Machine-learning estimates, not calculations

Pm-3m HoMg(110) on P42/nmc ZrO2(100) was studied in estimated r2SCAN+rVV10 (remark: this method failed a lab check: work of separation), where its work of separation (WoS) equals 2.15 J/m^2.